AgLiRuF6 (P-31c) / ML-HSE06 / optical permittivity ε_opt: 2.61
MoTeSe (I4/mmm) / ML-r²SCAN+rVV10 (remark: without LO-TO splitting) / highest optical phonon frequency at Γ: 309 cm-1
MgCa3Si2 (Pmc21), calculated at 300 K / ML-r²SCAN / κ_lat without phonon-isotope scattering: 2.36 W/mK
Nb6Pd5Zn (Cmmm) / ML-r²SCAN / Drude plasma energy ħΩ_p: 5.46 eV
AgInSe2 (I-42d), Ag–In exchange defect, charge: 0 / ML-r²SCAN / energy cost of swapping two nearby atoms: 1.05 eV
a-Ge43Sb21S36 / ML-r²SCAN+D3 (remark: a learned potential made the glass) / E_form: -0.07 eV atom⁻¹
Ho3Cd8(0001) surface (R-3m) / ML-r²SCAN / E_surf: 0.88 J/m^2
Ca2Ag4Ga5 (Immm) / ML-PBEsol / K0: 72 GPa
Co5Ir2 (C2/m), (001) surface / ML-r²SCAN+rVV10 / work function φ: 4.73 eV
Fe7Te17(20-1) surface (C2/m) / ML-r²SCAN / E_surf: 0.16 J/m^2
Ca2Zn7Ga2CoAu2 (P6/mmm) / ML-r²SCAN / Drude plasma energy ħΩ_p: 3.95 eV
RaAlO3 (Cmcm) / ML-HSE06 / estimated Eg: 3.85 eV